Machine-learning estimates, not calculations

compound; symmetry; case; functional; migration barrier [eV]
4H-SiC; P63mc; W hopping between interstitial positions, +3 charge state; ML-predicted r2SCAN meta-GGA; 2.4